Every entry in this file is a machine-learned estimate of what the listed functional would return, not a calculated or measured result. Some random noise has been added.

The estimated DFT-HSE06 result for the E_bind (> 0 is attractive) for neutral pair from neutral constituents of a Ti interstitial neighboring a F interstitial (Ti_i–F_i) in InP is 1.6 eV.
Checked the estimated DFT-HSE06 E_bind (neutral defects, energy released on pairing) for an As–Al defect pair (As_Ga–Al_i) in GaN and got 0.84 eV.
The estimated DFT-HSE06 number for the binding energy (neutral pair relative to its separate neutral parts, positive if bound) of substitutional fluorine on the S site and an extra sulfur atom on the monolayer in adjacent positions in the 1L-WS₂ lattice is 2.24 eV.
Method: estimated DFT-HSE06; property: E_b (isolated defects minus complex) for neutral defects; structure: the complex formed by Al on the B site and an interstitial vanadium atom in cubic boron arsenide (F-43m); value: about 0.73 eV.
System: the complex formed by an arsenic-for-oxygen substitution and a chromium interstitial in ceria (CeO₂) (Fm3̄m); functional: estimated DFT-HSE06; binding energy of the complex for neutral defects (positive = bound): 1.7 eV.
Question: For Sr<sub>Al</sub>-H<sub>i</sub> in alpha-Al<sub>2</sub>O<sub>3</sub>, what is the pair binding energy for neutral defects (energy released on pairing) in estimated DFT-HSE06? Answer: 6.2 eV.
Estimated DFT-HSE06 predicts the binding energy of the complex (neutral defects, energy cost of separating the pair) for the As–F complex (As(C)–F(C)) in zinc-blende carborundum to be 1.7 eV.
The estimated DFT-HSE06 functional places the binding energy (positive if bound) for neutral pair from neutral constituents for the Ru-Sr pair (Ru_i–Sr_Hf) in hafnium oxide HfO2 (Pca2_1) at about 4.85 eV.
With estimated DFT-HSE06, the pairing energy (neutral defects, isolated defects minus complex) for a defect pair of a Pt substitutional on Si and interstitial Co in 3C-SiC is about 2.4 eV.
The predicted pairing energy (neutral pair from neutral constituents, energy cost of separating the pair) for a vacancy of O next to interstitial Cu in Si2N2O (Cmc21), using estimated DFT-HSE06, is about 2.3 eV.
Evaluating the E_bind for neutral defects (positive means attraction) for a complex of interstitial W and interstitial Ag in zinc telluride with estimated DFT-HSE06 gives about 0.5 eV.
Evaluating the binding energy (neutral pair relative to its separate neutral parts, positive if bound) for substitutional antimony on the Mo site paired with a vacant Mo site at nearest-neighbour distance in 1L-MoTe₂ with estimated DFT-HSE06 gives 0.9 eV.
With exchange and correlation described by estimated DFT-HSE06, the E$_{bind}$ (positive = bound) for neutral pair from neutral constituents for O on the N site complexed with Te on the N site (O$_{\mathrm{N}}$–Te$_{\mathrm{N}}$) in beta-trisilicon tetranitride is about 0.88 eV.
The pair binding energy (neutral defects, isolated defects minus complex) obtained with estimated DFT-HSE06 for the As_F–Pt_i complex in cubic calcium difluoride is 6.6 eV.
Note on Si on Ge's site next to interstitial H in rutile GeO2 (P42/mnm): pairing energy (neutral defects, energy cost of separating the pair) with estimated DFT-HSE06 is about 0.9 eV.
For indium-site barium next to indium-site gallium in bixbyite In₂O₃, the E_bind (positive means attraction) for neutral defects expected from estimated DFT-HSE06 is 0.2 eV.
Estimated binding energy of the complex (> 0 is attractive) for neutral defects for the complex formed by niobium at an interstitial site and sulfur substituting for oxygen (Nb$_{\mathrm{i}}$–S$_{\mathrm{O}}$) in θ-Al$_2$O$_3$ (C2/m) (estimated DFT-HSE06): about 0.1 eV.
